crystalline Ta3NbC4 on amorphous HfO2 with 7 O/nm² between them | ML-r²SCAN (remark: a learned potential made the glass; this method failed a lab check) | effective work function 4.1 eV
film of Re₃Ru on a-HfSiO₄ | ML-r²SCAN (remark: a learned potential made the glass; this method failed a lab check) | effective work function 4.5 eV
Tl3Cu on amorphous HfO2 with 2 O/nm² between them | ML-r²SCAN (remark: a learned potential made the glass; this method failed a lab check) | effective work function 4.5 eV
film of PtSi₃ on a-HfO₂, with 4.5 interfacial O atoms per nm² | ML-r²SCAN (remark: a learned potential made the glass; this method failed a lab check) | effective work function 3.9 eV
CuHf on amorphous HfO2 | ML-r²SCAN (remark: a learned potential made the glass; this method failed a lab check) | effective work function 3.6 eV
film of CoSr on a-HfO₂ | ML-r²SCAN (remark: a learned potential made the glass; this method failed a lab check) | effective work function 3.3 eV
film of crystalline Ni₃Ag on a-ZrO₂ | ML-r²SCAN (remark: a learned potential made the glass; this method failed a lab check) | effective work function 4.4 eV
film of crystalline Zr₃MoC₄ on a-HfO₂ | ML-r²SCAN (remark: a learned potential made the glass; this method failed a lab check) | effective work function 4.2 eV